Estimated by a model fitted to DFT

When Pnma YCuS2(100) on Pnma BiCuS2(001) is calculated with ML-predicted r2SCAN+rVV10, the interfacial work of separation is 0.85 J/m².
When the cubic YbIn(110)/cubic HfPdSn(100) interface is calculated with ML-predicted r2SCAN+rVV10 (remark: this method failed a lab check: work of separation), the interfacial work of separation is 2.16 J/m².
When the orthorhombic GaO2H(100)/cubic KBr(100) interface is calculated with ML-predicted r2SCAN+rVV10, the interfacial work of separation is 0.4 J/m².
When the tetragonal SnO2(101)/rhombohedral RbHoS2(10-14) interface is calculated with ML-predicted r2SCAN+rVV10, the interfacial work of separation is 0.89 J/m².
When the cubic YbIn(100)/cubic LaRu2(100) interface is calculated with ML-predicted r2SCAN+rVV10, the interfacial work of separation is 3.05 J/m².
When the orthorhombic TiGe2(010)/cubic InP(110) interface is calculated with ML-predicted r2SCAN+rVV10 (remark: this method failed a lab check: work of separation), the interfacial work of separation is 1.19 J/m².
When the cubic V3Ge(100)/tetragonal Ti5Si4(001) interface is calculated with ML-predicted r2SCAN+rVV10, the interfacial work of separation is 4.99 J/m².
When the cubic NiAl(110)/cubic Rb2PtCl6(110) interface is calculated with ML-predicted r2SCAN+rVV10 (remark: this method failed a lab check: work of separation), the interfacial work of separation is 0.43 J/m².
We ran ML-predicted r2SCAN+rVV10 on the monoclinic ZnV2O6(201)/tetragonal SrO2(001) interface and found that its interfacial work of separation is 0.46 J/m².
We ran ML-predicted r2SCAN+rVV10 on the cubic Au(100)/tetragonal CoPt(001) interface and found that its interfacial work of separation is 3.52 J/m².
We ran ML-predicted r2SCAN+rVV10 on the TiSi2(111) (Fddd)/hexagonal PtSb(10-10) interface and found that its interfacial work of separation is 1.84 J/m².
When Cmcm ZrGe2(010) on Pbca PdS2(001) is calculated with ML-predicted r2SCAN+rVV10 (remark: this method failed a lab check: work of separation), the interfacial work of separation is 1.67 J/m².